Machine-learning estimates, not calculations

According to surrogate DFT (r2SCAN), Co diffusing interstitially in carborundum in P6₃mc, #186 (4H, triply positive) has a migration barrier of 3.09 eV.
According to ML-DFT (r2SCAN), Fe diffusing interstitially in hafnium(IV) oxide in P2₁/c, #14 (monoclinic, net charge 0) has a migration barrier of 2.28 eV.
At the surrogate DFT (r2SCAN) level, Sn diffusing interstitially in titanium(IV) oxide in P4₂/mnm, #136 (rutile, doubly positive) shows a migration barrier of 1.4 eV.
According to estimated hybrid DFT (HSE06), Bi diffusing interstitially in zirconium(IV) oxide in P2₁/c, #14 (monoclinic, triply positive) has a migration barrier of 2.17 eV.